| formula | symmetry | theory | remark | maximum zone-center phonon frequency (no LO-TO splitting) [cm-1] |
|---|---|---|---|---|
| Sm₄O₄Te₃ | Amm2 | ML-DFT-r2SCAN | without LO-TO splitting | 487 |
| LiLaSn₂B₁₄C | R3m | ML-DFT-r2SCAN | without LO-TO splitting | 1217 |
| CaAu₂GeTe₂S₂ | C2 | ML-r²SCAN+rVV10 | without LO-TO splitting | 352 |
| Ba₂(CS₃)F₂ | Pbcn | ML-DFT-r2SCAN | without LO-TO splitting | 1250 |
| Zn4Se3S | Pmm2 | ML-r²SCAN+rVV10 | without LO-TO splitting | 299 |
| Si₃As₂O₉ | P6₃/m | ML-DFT-r2SCAN | without LO-TO splitting | 1164 |
| Nb₂VCu₅H₂O₁₃ | P2₁/c | ML-DFT-r2SCAN | without LO-TO splitting | 3245 |
| CsAg₂PSe₃S | Ama2 | ML-DFT-HSE06 | without LO-TO splitting | 509 |